To the reader: each result here is what a machine-learned model estimates the named functional would give, not a calculation or measurement. Some random noise has been added.

For C at a site normally held by Si at the junction of amorphous Hf0.5Zr0.5O1.45N0.36 and Si(001) (remark: an idealized interface; a learned potential made the glass), estimated r2SCAN gives the bulk-to-interface transfer energy (dopant energy at the best interface site minus that in the semiconductor) as -1.0 eV.
This section concerns Bi(0001) on molybdenum disilicide-type MoSi2(101) with S at 1/2 monolayer coverage where the two meet (remark: this method has passed no lab check, and failed one on pairs that react), whose work of separation in estimated r2SCAN+rVV10 is 0.8 J/m2.
Going by estimated r2SCAN, the dopant segregation energy for one Li atom in an interstitial position at an interface site in the Gd3Si5 (AlB2 type with ordered vacancies)/SiGe(110) stack (remark: an idealized interface) should be about -0.5 eV.
Estimated r2SCAN relaxed separation energy per unit area for the Nb(110)/MoO2(010) (tugarinovite structure) junction incorporating P at an areal density of 3.7 nm^-2 (remark: not checked against measurements): 2.30 J/m².
This section concerns substitutional Sc on the Ge site as a nearest neighbour of one Sc atom in an interstitial position in SiGe (F-43m), whose pair dissociation energy (energy needed to split the neutral pair into isolated neutral defects) in estimated HSE06 is 2.4 eV.
According to estimated r2SCAN, the interfacial segregation energy for interstitial Nb placed at the amorphous Nb2O5-on-Si(001) interface (remark: an idealized interface; a learned potential made the glass) equals -0.3 eV.
Property: work of adhesion (energy per area to part the interface into relaxed surfaces, leaving the impurity where the energy is lower); system: Al3Sc(111) on Ta2C(01-11) (anti-CdI2 structure) with 6.3 atoms of F per square nanometre trapped beneath the film (remark: this method has passed no lab check, and failed one on pairs that react); estimated r2SCAN+rVV10 value: about 1.2 J/m2.
With the estimated r2SCAN functional, the segregation energy per dopant atom for the Li_i defect placed at the amorphous La0.6Al0.4O1.5-on-Ge(001) interface (remark: an idealized interface; a learned potential made the glass) works out to about -2.4 eV.
With the estimated HSE06 functional, the pairwise binding energy for substitutional O on the Se site with an extra Ta atom on the monolayer as its nearest neighbour in monolayer MoSe2 (remark: all defects neutral) works out to about 1.2 eV.
With estimated r2SCAN+rVV10, the film-substrate work of separation (including relaxation, with the impurity remaining on the surface where it is more stable) for an overlayer of Mo(110) on LaAlO3(10-10) (rhombohedral perovskite structure) with 0.95 ML of B at the buried interface (remark: this method failed a lab check: a work of adhesion's change between two substrates) is 1.4 J/m².
Estimated best-site segregation energy (interface minus semiconductor interior) for the Sb_Si substitutional defect at an interface site in the RhGa/Si(111) stack (remark: an idealized interface) (estimated r2SCAN): about -1.3 eV.
The short answer is that the estimated HSE06 pair binding energy (energy of the isolated neutral defects minus that of the neutral pair) for a complex of S substituting for P and one Cl atom in an interstitial position at nearest-neighbour separation in zinc-blende InP is 1.4 eV.
When substitutional Li on the Ge site directly beside the Be_Ge substitutional defect in germanium is treated with estimated HSE06, the complex binding energy (sum of the two neutral formation energies minus that of the neutral pair) is 0.5 eV.
As for TaN-ended TaN(11-21) (ε-TaN structure) covered first with Cl at 0.75 monolayer coverage and then with Cu(111) (remark: this method has passed no lab check, and failed one on pairs that react), the impurity-modified work of separation with estimated r2SCAN+rVV10 comes out at 1.9 J/m2.
For the Nb interstitial at the interface that Si(110) forms with Y (remark: an idealized interface), the segregation energy (dopant energy at the best interface site minus that inside the semiconductor) at the estimated r2SCAN level of theory is -3.4 eV.
The estimated HSE06 result for the incremental binding energy (separate cluster and interstitial minus the combined complex, all neutral) of an extra Ag atom between lattice sites held at a vacancy whose nearest neighbours include four Be in germanium is 3.1 eV.
The estimated HSE06 pair binding strength (energy by which the neutral pair lies below its separate neutral constituents) for a pair of adjacent defects in SiGe comprising P at a site normally held by Ge and Ni substituting for Si is 2.0 eV.
